Estimated by a model fitted to DFT

LiTl (100) (Pm$\bar{3}$m) on a TiN (100) (Fm$\bar{3}$m) substrate
functional: estimated r²SCAN+rVV10
work of separation: 1.26 J/m²

Ti$_3$Se$_4$ (10$\bar{1}$0) (P6$_3$/m) on a La$_2$O$_2$Se (0001) (P$\bar{3}$m1) substrate
functional: estimated r²SCAN+rVV10
remark: this method failed a lab check: work of separation
work of separation: 1.2 J/m²

PdHg (101) (P4/mmm) on a LiGa (111) (Fd$\bar{3}$m) substrate
functional: estimated r²SCAN+rVV10
work of separation: 1.41 J/m²

TiRu (110) (Pm$\bar{3}$m) on a Cu$_2$ZnGeSe$_4$ (101) (I$\bar{4}$2m) substrate
functional: estimated r²SCAN+rVV10
remark: this method failed a lab check: work of separation
work of separation: 2.68 J/m²

YH$_2$ (111) (Fm$\bar{3}$m) on a Pm (0001) (P6$_3$/mmc) substrate
functional: estimated r²SCAN+rVV10
work of separation: 1.81 J/m²

CsS (011) (Immm) on a ZnSnAs$_2$ (110) (I$\bar{4}$2d) substrate
functional: estimated r²SCAN+rVV10
work of separation: 0.39 J/m²

Cmmm Ta5B6(010) on I41/a BaAu2O4(100)
functional: estimated r²SCAN+rVV10
remark: this method failed a lab check: work of separation
work of separation: 4.9 J/m²

YH$_2$ (111) (Fm$\bar{3}$m) on a ZrSi$_2$ (001) (Cmcm) substrate
functional: estimated r²SCAN+rVV10
work of separation: 1.84 J/m²

SnSe(111) (Cmcm)/rhombohedral BaSnF6(01-12) interface
functional: estimated r²SCAN+rVV10
work of separation: 0.35 J/m²

R-3m NaYS2(0001) on C2/c LaNbO4(22-1)
functional: estimated r²SCAN+rVV10
work of separation: 0.53 J/m²

I4/m Ti5Se4(100) on Pa-3 PdAs2(110)
functional: estimated r²SCAN+rVV10
work of separation: 1.05 J/m²

Bi$_2$Se$_3$ (0001) (R$\bar{3}$m) on a BaF$_2$ (111) (Fm$\bar{3}$m) substrate
functional: estimated r²SCAN+rVV10
work of separation: 0.34 J/m²